Surrogate-model predictions

ML-predicted r²SCAN+rVV10 predicts that cubic LaRh2(110)/C-type Dy2O3(110) (remark: this method failed a lab check: work of separation) has a work of interfacial separation of 1.9 J/m².
ML-predicted r²SCAN+rVV10 gives cubic TiIr3(110)/cubic YB12(110) a work of interfacial separation of 4.8 J/m².
ML-predicted r²SCAN+rVV10 gives corundum-type Ga2O3(11−20) covered by La(111) (remark: this method failed a lab check: a work of adhesion's change between two substrates) a work of separation (WoS) of 3.2 J/m².
ML-predicted r²SCAN+rVV10 predicts that cubic Nb3Ge(100)/tetragonal MoO2(100) has a work of interfacial separation of 2.6 J/m².
ML-predicted r²SCAN+rVV10 gives tetragonal Nb5Se4(100)/orthorhombic Rh2S3(001) (remark: this method failed a lab check: work of separation) a work of interfacial separation of 1.5 J/m².
ML-predicted r²SCAN+rVV10 predicts that TiO2-terminated BaTiO3(001) covered by Pt(111) (remark: this method failed a lab check: a work of adhesion's change between two substrates) has a work of separation (WoS) of 1.4 J/m².
ML-predicted r²SCAN+rVV10 predicts that I4/mcm W2B(001) on Fm-3m LiF(100) (remark: this method failed a lab check: work of separation) has a work of interfacial separation of 0.7 J/m².
ML-predicted r²SCAN+rVV10 predicts that tetragonal NbTe4(100)/cubic Mo3Ga(110) has a work of interfacial separation of 2.6 J/m².
ML-predicted r²SCAN+rVV10 gives cubic TiN(100)/cubic YSb(100) a work of interfacial separation of 1 J/m².
ML-predicted r²SCAN+rVV10 predicts that PbF2(111) covered by Co(0001) (remark: this method failed a lab check: a work of adhesion's change between two substrates) has a work of separation (WoS) of 0.8 J/m².
ML-predicted r²SCAN+rVV10 predicts that cubic VH2(111)/tetragonal Hf3Si2(111) has a work of interfacial separation of 2.9 J/m².
ML-predicted r²SCAN+rVV10 gives bcc Mo(111)/hexagonal Tc(0001) a work of interfacial separation of 4.7 J/m².
ML-predicted r²SCAN+rVV10 predicts that tetragonal WO3(001)/cubic Cu3VS4(100) has a work of interfacial separation of 0.5 J/m².
ML-predicted r²SCAN+rVV10 predicts that cubic TiW(100) [bcc (100)]/tetragonal Rb2CaH4(001) (remark: this method failed a lab check: work of separation) has a work of interfacial separation of 0.7 J/m².
ML-predicted r²SCAN+rVV10 predicts that hexagonal TaB2(10-11)/tetragonal Ti5Se4(100) has a work of interfacial separation of 0.8 J/m².
ML-predicted r²SCAN+rVV10 predicts that fluorite-type DyH2(111)/fcc Co(100) has a work of interfacial separation of 2.5 J/m².